These calculated values have been blurred a little, so none is exact

With approximate r2SCAN, we obtain for the carbon–vacancy pair moving on the oxygen sublattice in rutile germanium oxide (P42/mnm) (q=0, unpaired electrons: 2) (remark: In HSE06 the form with 0 unpaired electrons is 0.08 eV lower, and its own barrier is 2.84 eV) a three-dimensional migration energy of 2.72 eV. With approximate r2SCAN, we obtain for the niobium–vacancy pair moving on the tin sublattice in rutile stannic oxide (P42/mnm) (q=-3) a migration barrier height along [0 0 1] of 3.39 eV. With approximate r2SCAN, we obtain for interstitial silicon (Si_i) diffusion in orthorhombic yttrium trifluoride (Pnma) (q=+4) (remark: 1 of the search's elastic bands or relaxations gave no result, which could hide a lower path) a migration barrier height along [0 1 0] of 2.53 eV. Calculations on the hafnium–vacancy pair moving on the yttrium sublattice in bixbyite yttrium(III) oxide (Ia-3) (q=-2) with approximate r2SCAN yield a three-dimensional migration energy of 3.28 eV. With approximate r2SCAN, we obtain for interstitial indium (In_i) diffusion in polar orthorhombic hafnium dioxide (Pca21) (q=+3) (remark: r2SCAN's barrier changed by +0.53 eV from the smaller supercell to the larger, so it may not be converged in the cell's size) a migration barrier height along [0 0 1] of 2.63 eV. With approximate r2SCAN, we obtain for interstitial lanthanum (La_i) diffusion in rutile titania (P42/mnm) (q=+3) (remark: The r2SCAN search in the smaller supercell gave a path whose top lies 0.3 eV above this path's highest saddle in that same cell; r2SCAN's barrier changed by -0.38 eV from the smaller supercell to the larger, so it may not be converged in the cell's size; In r2SCAN a form with the displaced host atom further from the guest, or the host further rearranged, lies up to 0.7 eV below the lowest compact form) a three-dimensional migration energy of 1.63 eV.